formula; symmetry; case; method; remark; result
Co20Ni9As2Au(010) slab; Pm, No. 6; -; an ML model of the study of adsorption in HSE06 (starting from r2SCAN's structures); -; HSE06 adsorption energy of H -0.64 eV
PtS (2L); -; -; ML-r2SCAN+rVV10; this method failed a lab check; work of adhesion 0.544 J/m2
Hf (0001)–monolayer TiS3 interface; -; -; ML-r2SCAN+rVV10 with HSE06 band edges; this method failed a lab check; n-type Schottky barrier -0.02 eV
Ca2Ir4ZnGe3; P-4m2, No. 115; -; ML-r2SCAN; -; shear modulus of elasticity 46.2 GPa
glassy tantalum bismuth oxide (Bi/(Ta+Bi) = 0.34); -; -; ML-r2SCAN+rVV10; a learned potential made the glass; elastic modulus (E) 74 GPa
PrCrO4F; C2/m, No. 12; -; ML-HSE06; -; optical dielectric constant 3.06
SnPdBi(001) slab; P21/m, No. 11; -; ML-r2SCAN+rVV10; -; work function Φ 4.25 eV
PbPtS3; Pnma, No. 62; -; ML-r2SCAN+rVV10; -; heat of formation -0.50 eV atom⁻¹
glassy titanium zinc hafnium oxide (Zn/(Ti+Zn+Hf) = 0.18, Hf/(Ti+Zn+Hf) = 0.09); -; -; ML-r2SCAN+rVV10; a learned potential made the glass; density 4.81 g/cm³
rubidium tetracyanoplatinate; Imma, No. 74; Ga dopant on a N site; ML-HSE06; further charges may be stable; charge-state transition level (+1/0) referenced to the VBM 1.50 eV
BaTh(PO4)2; P312, No. 149; H at an interstitial site; ML-DD-RSH-CAM; further charges may be stable; charge-state transition level (+1/0) referenced to the VBM 6.11 eV
Ba5V3O13; Ima2, No. 46; -; ML-r2SCAN+U; -; shear modulus of elasticity 26.1 GPa
LaMgMnSi2; P4/nmm, No. 129; -; ML-r2SCAN; -; heat of formation -0.56 eV atom⁻¹
BaNiMn3O8; Pmn21, No. 31; -; ML-r2SCAN+U; without LO-TO splitting; highest phonon wavenumber at q = 0 (without LO–TO splitting) 703 cm-1
glassy SiAlTiScON (18.5 at.% Si, 15.7 at.% Al, 3.1 at.% Ti, 2 at.% Sc, 42.5 at.% O and 18.2 at.% N); -; -; ML-HSE06; a learned potential made the glass; estimated band gap (tail states included) 3.46 eV
La4Mg2ZnCd2P18; Pm; -; ML-r2SCAN+rVV10; -; estimated bandgap energy 0.66 eV